Machine-learning estimates, not calculations

Formula, Symmetry, Case, Theory, Remark, Result
monoclinic HfO2, -, Be on Hf's site next to C on O's site, estimated HSE06, shallow levels aren't counted, transition level above valence band (0/-4) 4 eV
wurtzite ZnO, P63mc, Ba on Zn's site next to P on Zn's site, ML-estimated HSE06, -, binding energy at E_F = the conduction band's bottom 0.48 eV
cubic GaP, -, substitutional Sr on the Ga sublattice paired with substitutional Y on the Ga sublattice, surrogate HSE06, -, pair binding energy (Sr_Ga(0) + Y_Ga(0) → Sr_Ga–Y_Ga(0)) 0.03 eV
rutile TiO2, P42/mnm, Ba_Ti substitutional defect adjacent to a single Te atom replacing O, ML-HSE06, -, binding energy of the pair in charge state 0 0.89 eV
InGaZnO4, P2/m, "Al at a site normally held by Ga and Mn on the Zn sublattice side by side, an ordered alloy", surrogate HSE06, shallow levels aren't counted, ε(+3/+2) − E_V 0.02 eV
α-germanium, -, substitutional P dopant complexed with interstitial vanadium, surrogate HSE06, shallow levels aren't counted, transition level below conduction band (+2/+1) 0.49 eV
monoclinic Ga2O3, -, interstitial Mn atom in the first coordination shell of a single Ga vacancy, ML-estimated HSE06, shallow levels aren't counted, (-1/-2) level measured from the valence band maximum 3.98 eV
cubic BN, -, Mg_B-Zr_B complex, ML-estimated HSE06, shallow levels aren't counted, transition level above valence band (0/-1) 5.23 eV
zinc-blende ZnSe, -, Ga_Se-Ga_Zn complex, surrogate HSE06, -, charge-conserving binding energy for Ga_Se(0) + Ga_Zn(+1) → Ga_Se–Ga_Zn(+1) 0.51 eV
"zircon, ZrSiO4", -, vacancy-assisted Se on O sites (with V_O) in charge state -2, ML-estimated r2SCAN, -, migration enthalpy 4.39 eV
θ-Al2O3, -, one Na atom in place of a host Al atom paired with an extra H atom between lattice sites at nearest-neighbour distance, ML-predicted HSE06, -, binding energy (positive if they attract) (Fermi level at the conduction band's bottom) -0.7 eV
HfZrO4, Pc, "F on O's site next to P on Zr's site, an ordered alloy", ML-HSE06, -, pair binding energy at total charge 0 0.6 eV
wurtzite GaN, P63mc, Ag in place of one Ga atom next to a Fe_Ga substitution, surrogate HSE06, shallow levels aren't counted, 0/-1 charge-state transition energy above the VBM 0.91 eV
alpha-quartz SiO2, P3221, first-neighbour pair formed by an interstitial F atom and the S_O substitutional defect, ML-HSE06, -, binding energy (positive if they attract) (between neutral defects) 1.96 eV
2H-AlN, -, substitutional Nb on the Al sublattice next to an Al vacancy, surrogate HSE06, -, binding energy (positive if they attract) (Nb_Al(+1) + v_Al(-3) → Nb_Al–v_Al(-2)) 2.21 eV
YOF, R-3m, "diffusing Sb interstitials with charge +3, rhombohedral", ML-predicted HSE06, -, energy barrier for diffusion (excluding formation) 2.04 eV
c-In2O3, -, "complex of Be in place of one In atom and an extra, interstitial Co atom", surrogate HSE06, -, neutral complex dissociation energy 2.66 eV
3C-SiC, -, B replacing a Si atom next to In replacing a C atom, surrogate HSE06, -, binding energy (positive if they attract) (between neutral defects) 3.04 eV
zinc-blende GaAs, F-43m, Na_Ga-Se_As pair, ML-predicted HSE06, shallow levels aren't counted, ε(0/-1) above the valence band maximum 0.07 eV
GeO2, P42/mnm, "interstitial As diffusion, rutile, charge +5", ML-estimated r2SCAN, -, hopping barrier for long-range diffusion 1.17 eV
ZnTe, F-43m, first-neighbour pair formed by Ta substituting for Zn and substitutional O on the Te site, surrogate HSE06, -, neutral complex dissociation energy 0.4 eV
ceria (CeO2), -, Y at a site normally held by Ce in the first coordination shell of F substituting for O, ML-estimated HSE06, -, binding energy with the Fermi level at mid-gap 0.35 eV
β-Si3N4, P63/m, first-neighbour pair formed by Cd on the Si sublattice and a vacancy on the Si sublattice, estimated HSE06, -, reaction energy gain for Cd_Si(-1) + v_Si(0) → Cd_Si–v_Si(-1) 1.73 eV
silicon, -, gold at a silicon site next to interstitial chlorine, surrogate HSE06, shallow levels aren't counted, thermodynamic 0/-1 level above the valence band 0.88 eV